# Properties predicted by machine learning for real and hypothetical materials (not calculations)

| compound | symmetry | system | functional | remark | result |
|---|---|---|---|---|---|
| YAu2B2C | #139 | - | ML-r2SCAN | without LO-TO splitting | top zone-centre optical mode 1468 cm^-1 |
| InF3 (0001) contacted by K (100) | - | - | ML-r2SCAN+rVV10 with HSE06 band edges | this method failed a lab check | n-type Schottky barrier -0.11 eV |
| Cu(C4H4N2)(SCN) | #4 | - | ML-r2SCAN+rVV10 | - | average electron effective mass 4.2 mₑ |
| CuBe2BSe4 | #121 | - | ML-r2SCAN+rVV10 | - | effective mass of a hole (m*_h) 0.65 mₑ |
| CaAu on amorphous Al2O3 | - | - | ML-r2SCAN | a learned potential made the glass | work of separation W_sep without relaxation 2.03 J/m² |
| melt-quenched amorphous Ta2O5-TeO2 (45 mol% TeO2, balance Ta2O5) | - | - | ML-r2SCAN | a learned potential made the glass | ε_s 20.1 |
| Ra2Nb2O7 | #63 | - | ML-HSE06 | - | heat of formation -2.91 eV per atom |
| ordered Hg0.25Zn0.75Te | #31 | N-on-Te substitution, growth conditions giving the lowest defect formation energy | ML-r2SCAN+rVV10 with HSE06 band edges | further charges may be stable | energy of defect formation with the Fermi level at the gap centre 2.68 eV |
| SrMg2P2 | #164 | Co-on-Mg substitution | ML-DD-RSH-CAM | further charges may be stable | transition level ε(+/0) measured from the VBM 0.30 eV |
| Ba2AgCu4In3 | #189 | - | ML-r2SCAN | - | modulus of elasticity in shear 14.1 GPa |
| Ni host with Tc solute at T = 600 K | - | - | ML-r2SCAN | - | GB segregation free energy -0.22 eV |
| ZrNi7Ge2 | I4/mmm | - | ML-r2SCAN | - | bare plasma frequency ω_pl 3.29 eV |
| SiS2 | #164 | S_Si–Si_S double antisite, charge: 0 | ML-r2SCAN+rVV10 | - | swap energy ΔE_swap for two nearby atoms 5.35 eV |
| HgSbAs | P3m1 | - | ML-r2SCAN | - | modulus of elasticity in shear 13.5 GPa |
| K3Cu8SbPdSe10 | #139 | - | ML-r2SCAN+rVV10 | - | heat of formation -0.45 eV per atom |
| amorphous Hf57Ni38Ge5 oxide | - | - | ML-r2SCAN | a learned potential made the glass | ε_s 17.1 |
| Ra3OS2 | #15 | - | ML-HSE06 | - | estimated E_gap 3.28 eV |
| Ba2Lu2Te2O11 | #160 | S-on-O substitution | ML-r2SCAN with HSE06 band edges | further charges may be stable | transition level ε(+/0) measured from the VBM 1.84 eV |
| Zr2Mn2Si2C | #12 | - | ML-r2SCAN | - | bare plasma frequency ω_pl 2.31 eV |
| amorphous SiO2/HfO2 stack with an oxide layer whose cations are 75% phosphorus and 25% lithium | - | - | ML-r2SCAN | a learned potential made the glass; this method failed a lab check; the HfO2 is largely crystalline | ΔVt -0.706 V |
| AuGa(0 0 1) surface | #88 | - | ML-PBEsol | - | surface energy 0.85 J/m² |
| schafarzikite-type MgSb2O4 | - | Al-on-Mg substitution, growth conditions giving the lowest defect formation energy | ML-r2SCAN with HSE06 band edges | further charges may be stable | energy of defect formation with the Fermi level at the gap centre -0.08 eV |
| AgBiOS | #129 | - | ML-HSE06 | - | estimated E_gap 1.49 eV |
| Sm2Gd2Cu2TiO10(0 1 0) surface | #14 | from the bulk band edges | ML-HSE06 | 4f levels left out | ionization potential (IP) 6.70 eV |
| Sr2H3Br | #164 | - | ML-r2SCAN | - | static k value 10.9 |
| MnSb2O4 | P42/mbc | - | ML-r2SCAN | - | estimated E_gap 1.31 eV |
| Rh4RuIn5 | #123 | - | ML-r2SCAN | - | bare plasma frequency ω_pl 4.09 eV |
| Mg2TeO | #53 | - | ML-HSE06 | - | optical dielectric constant 5.41 |
| Tc3Mn/a-ZrO2 | - | - | ML-r2SCAN | a learned potential made the glass | work of separation W_sep without relaxation 2.78 J/m² |
| Ag3Au2Zn | #65 | interstitial Au diffusion, path: the easiest | ML-r2SCAN on a learned potential's paths | - | diffusion energy barrier 0.23 eV |
| RbUO3F | #11 | - | ML-HSE06 | - | estimated E_gap 4.01 eV |
| Pt (111)/LaOBr (001) (matlockite type) interface | - | - | ML-r2SCAN+rVV10 with HSE06 band edges | - | n-type Schottky barrier 2.29 eV |